Machine-learning estimates, not calculations

| compound | theory | work of interfacial separation [J/m2] |
|---|---|---|
| DyH2(110) (Fm-3m) on a CoAl(100) (Pm-3m) substrate | ML-predicted r²SCAN+rVV10 | 2.97 |
| P63/mmc Ti2GaC(0001) on Fm-3m Cu(110) | ML-predicted r²SCAN+rVV10 | 4.11 |